Estimated by a model fitted to DFT

Hf0.5Zr0.5O2 in hafnia's polar orthorhombic form, with Hf and Zr in alternate (001) planes, B on Hf's site next to B on Zr's site; surrogate HSE06 (remark: shallow levels aren't counted); thermodynamic charge transition level (0/-2) from the valence band 1.54 eV
ZrO2, S interstitial, q = 0, monoclinic; ML-estimated r2SCAN; migration barrier 1.88 eV
beta-Si3N4 (space group P63/m), one Ti atom in place of a host Si atom in the first coordination shell of substitutional Sb on the Si site; estimated HSE06 (remark: shallow levels aren't counted); transition level above valence band (-1/-2) 4.1 eV
hexagonal La2O3, complex of B substituting for La and an O vacancy; surrogate HSE06; fixed-charge binding energy for B_La(0) + v_O(0) → B_La–v_O(0) 0.38 eV
4H-SiC (space group P63mc), Co on Si's site next to O on C's site; estimated HSE06 (remark: shallow levels aren't counted); (+1/0) level measured from the valence band maximum 0.84 eV
Cu2O (space group Pn-3m), Na on Cu's site next to interstitial Co; estimated HSE06; binding energy (positive if they attract) (Fermi level at the conduction band's bottom) 0.19 eV
rutile SnO2 (space group P42/mnm), Si on Sn's site next to interstitial N; ML-HSE06; binding energy with pair and constituents neutral 0.82 eV
orthorhombic Si2N2O, W_Si substitutional defect in the first coordination shell of a single Lu atom replacing Si; ML-predicted HSE06; pair binding energy (Lu_Si(-1) + W_Si(+2) → Lu_Si–W_Si(+1)) 1.67 eV